These calculated values have been blurred a little, so none is exact.

The energy required to form a vacancy that approximate r²SCAN assigns to diffusion of the Mo_Rh-V_Rh complex in fcc Rh is about 1.84 eV.
Approximate r²SCAN energy required to form a vacancy for Cr migration by the vacancy mechanism in Ir (Fm-3m, fcc, on Ir's site, paired with a vacancy of Ir): 1.8 eV.
Estimated energy required to form a vacancy for diffusion of the Ga_Au-V_Au complex in fcc Au (approximate r²SCAN): 0.50 eV.
Based on approximate r²SCAN, the energy required to form a vacancy for diffusion of the Pt_Nb-V_Nb complex in bcc Nb is estimated at about 3.5 eV.
Within approximate r²SCAN, the energy required to form a vacancy for diffusion of the Si_Ir-V_Ir complex in fcc Ir comes to 1.4 eV.
